Estimated by a model fitted to DFT

alpha-quartz SiO2 (space group P3221), Ge on Si's site next to Nb on Si's site
functional: ML-hybrid DFT (HSE06)
complex binding energy (> 0 is attractive) for neutral pair from neutral constituents: 0.11 eV

HfSiO4 (space group I41/amd), Ni on Si's site next to Te on O's site
functional: ML-estimated hybrid DFT (HSE06)
complex binding energy (> 0 is attractive) for Ni_Si^2- + Te_O^0 → (Ni_Si-Te_O)^2-: 1.23 eV

alpha-alumina (space group R-3c), Be substitutional on Al paired with the K interstitial (Be_Al–K_i)
functional: estimated hybrid DFT (HSE06)
complex binding energy (> 0 is attractive) for Be_Al^- + K_i^+ → (Be_Al-K_i)^0: 1.01 eV

silicon (Si), substitutional In dopant paired with the Mn interstitial (In_Si–Mn_i)
functional: surrogate hybrid DFT (HSE06)
complex binding energy (> 0 is attractive) for neutral pair from neutral constituents: 1.54 eV

bixbyite In2O3 (space group Ia-3), Ga on O's site next to Sr on In's site
functional: surrogate hybrid DFT (HSE06)
remark: shallow levels aren't counted
charge-state transition level (2+/0) referenced to the VBM: 2.37 eV

beta-gallium oxide (space group C2/m), Ge substitutional on Ga paired with the F interstitial (Ge_Ga–F_i)
functional: estimated hybrid DFT (HSE06)
complex binding energy (> 0 is attractive) for neutral pair from neutral constituents: 3.29 eV

monoclinic HfO2 (space group P21/c), F on O's site next to Nb on Hf's site
functional: estimated hybrid DFT (HSE06)
complex binding energy (> 0 is attractive) for F_O^+ + Nb_Hf^0 → (F_O-Nb_Hf)^+: 0.04 eV

monoclinic HZO (HfZrO4) (space group Pc), K interstitial paired with an O interstitial (K_i–O_i), ordered alloy
functional: surrogate hybrid DFT (HSE06)
complex binding energy (> 0 is attractive) for neutral pair from neutral constituents: 3.02 eV

anatase titanium dioxide (space group I41/amd), As substitutional on O paired with a Ga substitutional on Ti (As_O–Ga_Ti)
functional: ML-hybrid DFT (HSE06)
complex binding energy (> 0 is attractive) for neutral pair from neutral constituents: 2.49 eV

zinc oxide (ZnO), Al substitutional on Zn paired with a Zn interstitial (Al_Zn–Zn_i)
functional: ML-predicted hybrid DFT (HSE06)
complex binding energy (> 0 is attractive) for Al_Zn^+ + Zn_i^2+ → (Al_Zn-Zn_i)^3+: -1.08 eV

monoclinic ZrO2 (space group P21/c), interstitial Co next to interstitial F
functional: ML-estimated hybrid DFT (HSE06)
complex binding energy (> 0 is attractive) for Co_i^2+ + F_i^0 → (Co_i-F_i)^2+: 0.75 eV

cubic diamond (carbon), substitutional Be dopant paired with a substitutional Cl dopant (Be_C–Cl_C)
functional: estimated hybrid DFT (HSE06)
remark: shallow levels aren't counted
charge-state transition level (0/-) referenced to the VBM: 3.42 eV

bixbyite Sc2O3, Li on Sc's site next to Na on Sc's site
functional: ML-predicted hybrid DFT (HSE06)
complex binding energy (> 0 is attractive) for EF at the CBM: -0.88 eV

aluminum nitride (AlN), Ga substitutional on N paired with a Lu substitutional on Al (Ga_N–Lu_Al)
functional: ML-predicted hybrid DFT (HSE06)
complex binding energy (> 0 is attractive) for Ga_N^+ + Lu_Al^0 → (Ga_N-Lu_Al)^+: 0.53 eV

CaF2 (space group Fm-3m), Zr migration by the vacancy mechanism, fluorite-type, on Ca's site, paired with a vacancy of Ca, charge 0
functional: estimated hybrid DFT (HSE06)
migration barrier: 2.85 eV

zinc-blende GaP (space group F-43m), Mn on Ga's site next to interstitial Na
functional: ML-hybrid DFT (HSE06)
complex binding energy (> 0 is attractive) for neutral pair from neutral constituents: 2.23 eV

magnesium oxide (MgO), S substitutional on O paired with the N interstitial (S_O–N_i)
functional: ML-estimated hybrid DFT (HSE06)
remark: shallow levels aren't counted
charge-state transition level (0/-) referenced to the VBM: 3.18 eV

4H-silicon carbide, Ru substitutional on C paired with a Sn substitutional on C (Ru_C–Sn_C)
functional: estimated hybrid DFT (HSE06)
remark: shallow levels aren't counted
charge-state transition level (2+/+) under the CBM: 1.43 eV

sphalerite ZnTe, B on Zn's site next to Y on Zn's site
functional: ML-estimated hybrid DFT (HSE06)
complex binding energy (> 0 is attractive) for neutral pair from neutral constituents: 1.05 eV

2H-molybdenum disulfide, Li substitutional on Mo paired with a vacancy on the S sublattice (Li_Mo–V_S)
functional: surrogate hybrid DFT (HSE06)
remark: shallow levels aren't counted
charge-state transition level (2-/3-) referenced to the VBM: 1.29 eV

gallium nitride (GaN), S substitutional on N paired with the F interstitial (S_N–F_i)
functional: ML-hybrid DFT (HSE06)
complex binding energy (> 0 is attractive) for S_N^+ + F_i^- → (S_N-F_i)^0: 0.67 eV

gallium arsenide (GaAs), Sc substitutional on Ga paired with a Ta substitutional on Ga (Sc_Ga–Ta_Ga)
functional: surrogate hybrid DFT (HSE06)
remark: shallow levels aren't counted
charge-state transition level (+/0) under the CBM: 0.42 eV

monoclinic IGZO (InGaZnO4) (space group P2/m), Y substitutional on In paired with a vacancy on the Ga sublattice (Y_In–V_Ga), ordered alloy
functional: estimated hybrid DFT (HSE06)
complex binding energy (> 0 is attractive) for EF at the CBM: 0.1 eV

rhombohedral lanthanum aluminate (space group R-3c), diffusion of interstitial Cr, charge state +2
functional: surrogate hybrid DFT (HSE06)
migration barrier: 1.71 eV